Properties predicted by machine learning for known or invented materials (not first-principles results)

compound & space group & case & method & VBM depth below vacuum [eV] \\
\hline
LaI$_{2}$Cl & P2$_{1}$/m, #11 & (100) slab & ML-r2SCAN+rVV10 & 6.85 \\
Rb3NaI4 & R-3m & (01-18) surface & ML-r²SCAN & 5.72 \\
Ba4ZrAs4 & P21/c & (100) surface & ML-r²SCAN & 3.20 \\
GdCuOS & P4/nmm, #129 & (001) slab & ML-r²SCAN & 5.05 \\